Approximate values: calculated results with some random noise added.

Entry for Os in the Au matrix (T = 900 K): approximate r²SCAN segregation energy at the deepest site = -0.1 eV.
Entry for a vacancy of Zr next to interstitial H in monoclinic ZrO2 (P21/c) (remark: the host may rearrange around v_Zr–H_i(-5); v_Zr–H_i(-5) may not be converged; at or just beyond a band edge in HSE06): approximate PBE0 transition level below conduction band (-3/-5) = about 0.7 eV.
Going by approximate r²SCAN, the top of the highest hop in which the guest moves for Ca migration by the vacancy mechanism in ZnTe (F-43m, zinc-blende, on Zn's site, paired with a vacancy of Zn, charge -2) should be about 0.4 eV.
[approximate r²SCAN] The upper bound on the migration barrier (in all three dimensions) for Be migration by the interstitial mechanism in HfZrO4 (Pc, ordered ferroelectric, charge +2) is about 3.2 eV.
Here the transition level above valence band (-1/-2) for the complex formed by La substituting for Al and Zr substituting for Al (La$_\text{Al}$–Zr$_\text{Al}$) in corundum (aluminum oxide) (remark: some electrons of La_Al–Zr_Al(-2) may be the host's own) is given by approximate r²SCAN as about 7.67 eV.
The table lists the approximate r²SCAN energy relative to the main interface site (in place of Si, in the first atomic layer of Si) for Sn replacing Ge or Si at the interface between Si$_{0.75}$Ge$_{0.25}$ and the Si(110) substrate (1.19×10¹⁴ per cm²) (remark: the alloy is an ordered stand-in) as about -0.02 eV.
With the approximate r²SCAN functional, the upper bound on the migration barrier (in all three dimensions) for La migration by the vacancy mechanism in HfO2 (P21/c, monoclinic, on Hf's site, paired with a vacancy of Hf, charge -5) works out to about 5.15 eV.
With exchange and correlation described by approximate r2SCAN+rVV10 with HSE06 band edges, the hole barrier for tetragonal Ta$_{2}$Ni(101)/tetragonal CuGaS$_{2}$(101) (remark: this method failed a lab check: a barrier's change between two metals on one substrate) is 0.9 eV.
What does approximate dielectric-dependent hybrid+SOC give for the hole barrier from the first layer into the second of β-Al0.5Ga1.5O3/β-AlIn0.25Ga0.75O3 on β-AlGaO3(001) (remark: this method failed a lab check: barrier for holes)? about -0.01 eV.
The predicted valence offset (film less substrate) for C2/c Y2MoO6(010) on F-43m GaN(110), using approximate r2SCAN+rVV10 with HSE06 band edges, is about -1.70 eV.
